Estimated by a model fitted to DFT

rutile SnO2 (P42/mnm), zinc substituting for tin beside magnesium replacing a tin atom
functional: estimated HSE06
complex binding energy, Mg_Sn(0) + Zn_Sn(0) → Mg_Sn–Zn_Sn(0): 1.54 eV

diamond cubic silicon, Li at an interstitial site neighboring vanadium at an interstitial site
functional: ML-predicted HSE06
binding energy (positive if they attract) (Li_i(+1) + vanadium_i(+1) → Li_i–vanadium_i(+2)): -0.05 eV

tetragonal ZrO2, interstitial Y atoms with charge +1
functional: surrogate r2SCAN
rate-limiting migration barrier: 1.56 eV

C (Fd-3m), Ni interstitial beside S at a C site
functional: estimated HSE06
neutral-state association energy: 2.37 eV

diamond-cubic Ge, first-neighbour pair formed by the N interstitial and B on the Ge sublattice
functional: ML-estimated HSE06
binding energy when E_F lies at the conduction band's bottom: 0.45 eV

monoclinic HfO2, niobium at a hafnium site next to an extra, interstitial carbon atom
functional: surrogate HSE06
complex binding energy for total charge -3: 0.23 eV

rutile TiO2, nearest-neighbor pair of Sb substituting for Ti and Al on the Ti site
functional: surrogate HSE06
remark: shallow levels aren't counted
ε(+2/0) referenced to the valence band edge: 0.31 eV

wurtzite AlN (P63mc), C_N-Sn_Al pair
functional: ML-estimated HSE06
remark: shallow levels aren't counted
+4/+1 level relative to the VBM: 0.05 eV

β-Ga2O3, vacancy-assisted P on O sites (with V_O), q = +1
functional: ML-estimated r2SCAN
migration barrier: 2.49 eV

quartz (SiO2) (P3221), nearest-neighbour configuration of the P_Si substitutional defect and one H atom in an interstitial position
functional: surrogate HSE06
defect-pair binding energy for P_Si(-1) + H_i(-1) → P_Si–H_i(-2): 0.09 eV

β-Si3N4, Na on Si's site next to P on Si's site
functional: estimated HSE06
fixed-charge binding energy for Na_Si(-3) + P_Si(+1) → Na_Si–P_Si(-2): 2.2 eV

wurtzite GaN, In on the Ga site next to a Na atom occupying a Ga site
functional: ML-estimated HSE06
remark: shallow levels aren't counted
energy of the 0/-1 transition above the valence band top: 0.62 eV

zinc-blende ZnS, Re_Zn-V_S pair
functional: surrogate HSE06
stabilization energy of the pair in Re_Zn(+1) + v_S(0) → Re_Zn–v_S(+1): 0.68 eV

zinc-blende SiGe, B on Ge's site next to interstitial Fe, an ordered alloy
functional: ML-HSE06
association energy for B_Ge(-1) + Fe_i(+1) → B_Ge–Fe_i(0): 0.52 eV

bixbyite In2O3 (Ia-3), N atom occupying an O site paired with an extra, interstitial Co atom
functional: surrogate HSE06
remark: shallow levels aren't counted
transition level above valence band (+6/+4): 0.4 eV

bromellite (BeO), B-on-Be substitution immediately neighbouring the As_Be substitutional defect
functional: ML-predicted HSE06
binding energy of the +3 complex: -1.19 eV

zinc-blende InP, magnesium on the indium site beside barium on the indium site
functional: surrogate HSE06
reaction energy gain for Ba_In(-1) + Mg_In(-1) → Ba_In–Mg_In(-2): -0.18 eV

AlAs, Zr on interstitial sites [0], zinc-blende
functional: ML-estimated r2SCAN
migration enthalpy: 1.89 eV

Sc2O3 (Ia-3), Nb_i, q = +2, bixbyite
functional: surrogate r2SCAN
migration barrier: 2.43 eV

bixbyite Y2O3, Au(i)(+3)
functional: ML-predicted r2SCAN
migration energy: 1.64 eV

cuprite Cu2O, nearest-neighbour configuration of a single C interstitial and the C_i defect
functional: surrogate HSE06
complex binding energy, C_i(0) + C_i(+1) → C_i–C_i(+1): 2.75 eV

α-Al2O3, Ga_Al-Li_Al complex
functional: estimated HSE06
remark: shallow levels aren't counted
+1/0 charge-state transition energy above the VBM: 0.76 eV

GaP (F-43m), Sb interstitial, q = 0, zinc-blende
functional: ML-predicted r2SCAN
hopping barrier for long-range diffusion: 0.73 eV

4H-SiC (P63mc), S on the C sublattice directly beside S on the C sublattice
functional: surrogate HSE06
remark: shallow levels aren't counted
energy of the +1/0 transition above the valence band top: 2.82 eV

Hf0.5Zr0.5O2 in hafnia's polar orthorhombic form, with Hf and Zr in alternate (001) planes, Al_Zr-B_Hf pair
functional: estimated HSE06
binding energy (positive if they attract) (Al_Zr(0) + B_Hf(0) → Al_Zr–B_Hf(0)): 1.14 eV

h-BN (P63/mmc), Y-on-B substitution as a nearest neighbour of the Mg_B substitutional defect
functional: surrogate HSE06
neutral-state association energy: 1.33 eV

cubic ZnTe, N replacing a Te atom paired with interstitial Na
functional: estimated HSE06
binding energy associated with N_Te(-1) + Na_i(+1) → N_Te–Na_i(0): 0.49 eV

ZnO, Zr_int [+2], wurtzite
functional: ML-HSE06
migration barrier: 1.22 eV

crystalline InGaZnO4, with Ga and Zn ordered in rows, N_O-Na_In pair
functional: ML-predicted HSE06
energy lowering upon pairing, N_O(+4) + Na_In(0) → N_O–Na_In(+4): 3.1 eV

TiC (Fm-3m), ruthenium migration by the vacancy mechanism, rock-salt, on Ti's site, paired with a vacancy of Ti
functional: ML-predicted r2SCAN
migration barrier: 5.08 eV

zinc-blende CdTe (F-43m), Te on Cd's site next to interstitial vanadium (V, which isn't a vacancy)
functional: estimated hybrid DFT (HSE06)
E_bind (positive means attraction) for Te_{Cd}^{×} + vanadium_{i}^{×} ⇌ (Te_{Cd}-vanadium_{i})^{×}: 0.48 eV

zircon (ZrSiO4), Ca_Zr-Cl_i complex
functional: ML-estimated HSE06
binding energy (positive if they attract) (Ca_Zr(-2) + Cl_i(-1) → Ca_Zr–Cl_i(-3)): -0.17 eV